{"formula": "orthorhombic NaTiO(InO₃)", "sg": "Pnma", "case": "(1 2 1)-oriented surface", "xc": "ML-DFT (r2SCAN)", "ionization energy [eV]": 6.33}